# Values estimated by a neural network for possibly hypothetical materials (not simulated directly)

ML-r2SCAN run on GeO8Sc4 (Pnma, no. 62) finished: high-frequency edge of the phonon DOS = 816 cm^-1
ML-r2SCAN run on FSbSe2 (C2/c, no. 15) finished: high-frequency edge of the phonon DOS = 448 cm^-1
ML-r²SCAN+rVV10 run on Bi2Ge2Po3Te2 (I-4, no. 82) finished: high-frequency edge of the phonon DOS = 185 cm^-1
ML-r2SCAN run on As4CsSr4Y (P21/m, no. 11) finished: high-frequency edge of the phonon DOS = 229 cm^-1
ML-r²SCAN+rVV10 run on Ba3AlO4Br (Pnma) finished: high-frequency edge of the phonon DOS = 801 cm^-1
ML-r²SCAN+rVV10 run on As2Pt (P-3m1, no. 164) finished: high-frequency edge of the phonon DOS = 270 cm^-1
ML-r2SCAN run on SnH3CPO3 (R3, no. 146) finished: high-frequency edge of the phonon DOS = 3045 cm^-1
ML-r2SCAN run on LiNb3O8 (C2/c, no. 15) finished: high-frequency edge of the phonon DOS = 916 cm^-1